Machine-learning estimates, not calculations

P6/mmm ThIr5(10-10) on Pm-3m ZrIr3(110) was studied in ML-predicted r2SCAN+rVV10, where its ideal work of separation (W_sep) equals 4.42 J/m².
Within ML-predicted r2SCAN+rVV10, Pnma LaCrO3(100) on Pnma NdGaO3(001) is found to have an ideal work of separation (W_sep) of 3.27 J/m².